| Formula | Case | Functional | Result |
|---|---|---|---|
| β-AgAlO2 | (100) surface | ML-r²SCAN | ionization energy 5.72 eV |
| Hf2Ga deposited on Ge(001) | - | ML-r²SCAN | interface energy 0.23 J/m² |